ML-DFT-r2SCAN gives LaNbGe3 (P63/mmc, hexagonal) a transverse sound speed of 3.1 km/s.